Estimated by a model fitted to DFT

compound  space group  case  functional  result
TiSi2  -  Mn_Si–V_Si complex, C54  surrogate r2SCAN  migration barrier 1.21 eV
YOF  R-3m  -2 state of Nb_Y–V_Y pair, rhombohedral  estimated r2SCAN  migration barrier 3.4 eV
cubic BN  -  Ge on interstitial sites carrying total charge 0  estimated r2SCAN  kinetic barrier to long-range diffusion 1.91 eV
CdTe  F-43m  Ru_i(+4), zinc-blende  ML-HSE06  migration barrier 1.4 eV
HfSiO4  -  interstitially diffusing N in charge state -1, zircon-type  ML-predicted r2SCAN  migration enthalpy 1.14 eV
SnO  -  Br atom at an interstitial site carrying total charge -1, tetragonal  surrogate r2SCAN  migration enthalpy 0.26 eV
Si  Fd-3m  mobile interstitial Cr [+1], diamond-cubic  ML-r2SCAN  hopping barrier for long-range diffusion 0.73 eV
SiC  F-43m  Bi migration by the vacancy mechanism, 3C, on Si's site, paired with a vacancy of Si, charge +2  ML-HSE06  diffusion barrier 7.33 eV
ZrSiO4  I41/amd  Fe_int carrying total charge +2, zircon-type  surrogate r2SCAN  migration energy 0.5 eV
bixbyite Y2O3  -  mobile interstitial Se, q = 0  ML-predicted HSE06  migration barrier 1.17 eV
HfO2  Pca21  Co_i in charge state +1, polar orthorhombic  estimated r2SCAN  migration barrier 1.99 eV
Y3Al5O12  -  Sb_i^+1, garnet  ML-HSE06  migration barrier 0.67 eV
ZrO2  P42/nmc  interstitial He [0], tetragonal  ML-estimated r2SCAN  migration barrier 1.26 eV
Al2O3  R-3c  Cu interstitial in the 0 charge state, corundum  ML-r2SCAN  migration energy 1.51 eV
diamond  -  Cl on interstitial sites in the 0 charge state  ML-estimated r2SCAN  long-range migration barrier 1.89 eV
In2O3  -  +2 state of He(i), bixbyite  ML-predicted r2SCAN  rate-limiting migration barrier 1.35 eV
Ta  Im-3m  S substituting Ta and migrating via a Ta vacancy, bcc  ML-r2SCAN  migration barrier 1.11 eV
InP  F-43m  vacancy-mediated Cl_P (V_P partner) in charge state +3, zinc-blende  ML-estimated r2SCAN  migration energy 2.22 eV
LaAlO3  R-3c  Cu(i) [0], rhombohedral  surrogate r2SCAN  migration barrier 1.27 eV
CaF2  Fm-3m  -1 state of Y on Ca moving with a neighbouring V_Ca, fluorite-type  surrogate r2SCAN  diffusion barrier 2.82 eV
SiGe  F-43m  S interstitial with charge +1, ordered zinc-blende  ML-estimated r2SCAN  rate-limiting migration barrier 1.35 eV
zinc-blende ZnTe  -  Cr interstitial, q = +1  ML-predicted HSE06  energy barrier for diffusion (excluding formation) 0.53 eV
La2O3  P-3m1  Cd_La–V_La pair with charge -3, hexagonal  ML-r2SCAN  diffusion barrier 1.62 eV